Calculated results with some random noise added

| Crystal | Symmetry | Case | Theory | Remark | Result |
|---|---|---|---|---|---|
| Cu2O | Pn-3m | B migration by the interstitial mechanism, cuprite, charge +1 | approximate DFT (r2SCAN) | The r2SCAN search in the smaller supercell gave a path whose top lies 0.4 eV above this path's highest saddle in that same cell; At the lowest form or the saddle a carrier is only weakly bound, and spreads over much of the supercell; The lowest form's or the saddle's largest moves, in the smaller cell and then in HSE06, add up to over 0.8 Å, so HSE06's value is less sure | migration barrier for 3D percolation 1.4 eV |
| zinc monoxide (ZnO) | - | Al hopping between interstitial positions, 3+ charge state | approximate DFT (r2SCAN) | In r2SCAN a form with the displaced host atom further from the guest, or the host further rearranged, lies up to 0.3 eV below the lowest compact form | 2D migration barrier in the (0 0 1) plane 1.16 eV |
| Ga2O3 | C2/m | Zr migration by the interstitial mechanism, β-phase, charge +4 | approximate DFT (r2SCAN) | In r2SCAN a form with the displaced host atom further from the guest, or the host further rearranged, lies up to 0.2 eV below the lowest compact form | [0 1 0] migration barrier 1.37 eV |
| carborundum (SiC) | F-43m | Te–vacancy pair moving on the Si sublattice, 3C, neutral charge state | approximate DFT (r2SCAN) | r2SCAN's barrier changed by +0.47 eV from the smaller supercell to the larger, so it may not be converged in the cell's size; The program warned of excitonic_instability at the lowest form or on the highest hop, so an electronic state may not be the lowest; At the highest saddle the closed shell isn't the lowest electronic state | migration barrier for 3D percolation 5.2 eV |
| tungsten(IV) selenide (WSe2) | P6_3/mmc | Zn hopping between interstitial positions, bulk 2H, 2+ charge state | approximate hybrid DFT (HSE06) | - | 2D migration barrier in the (0 0 1) plane 1.15 eV |
| elemental ruthenium (Ru) | - | Sn–vacancy pair moving on the Ru sublattice | approximate DFT (r2SCAN) | - | migration energy along at least the [1 0 0] direction 2.5 eV |
| titanium(IV) carbide (TiC) | Fm-3m | Ge–vacancy pair moving on the Ti sublattice, rock-salt | approximate DFT (r2SCAN) | The search reached its limit of time before it had tried every likely hop, so a lower path is likelier than usual; The C atoms round a vacancy of Ti can bond to each other in many ways, of which a search meets only some | migration barrier for 3D percolation 4.24 eV |
| strontium titanium trioxide (SrTiO3) | I4/mcm | Zr hopping between interstitial positions, tetragonal, 4+ charge state | approximate DFT (r2SCAN) | - | migration barrier for 3D percolation 2.45 eV |